{"compound": "AlGa7As8", "space_group": "F-43m", "system": "Al on the Ga site, in the growth environment that most promotes this defect", "method": "ML-r2SCAN with HSE06 band edges", "remark": "further charges may be stable", "formation energy at the VBM for charge state 0 [eV]": -0.02}
{"compound": "ScO(NO3)", "space_group": "Pcca", "method": "ML-r2SCAN+rVV10 shifted to the HSE06 gap", "estimated E_onset − E_g [eV]": 0.127}
{"compound": "NaZn2GaO4", "space_group": "I-42m", "method": "ML-DFT-r2SCAN", "electron mass m* in the basal (ab) plane [m_e]": 0.268}
{"compound": "Sr3Mg2Si3Au", "space_group": "P6/mmm", "method": "ML-DFT-r2SCAN", "electrical resistivity times electron mean free path (ρ·λ) for transport along the best axis [×10⁻¹⁶ Ω m²]": 27.4}
{"compound": "La5MgSi9", "space_group": "Imm2", "method": "ML-DFT-r2SCAN", "λ at the reflectance dip [nm]": 456}
{"compound": "LaRhPtAl5", "space_group": "Imm2", "method": "ML-DFT-r2SCAN", "ħω_p,min [eV]": 3.98}
{"compound": "FrZn4As3", "space_group": "P4/mmm", "method": "ML-DFT-r2SCAN", "estimated hydrostatic deformation potential of the gap (dE_g/dlnV) [eV]": 0.04}
{"compound": "Ca2PtSn3", "space_group": "Cm", "method": "ML-DFT-r2SCAN", "λ at the reflectance dip [nm]": 615}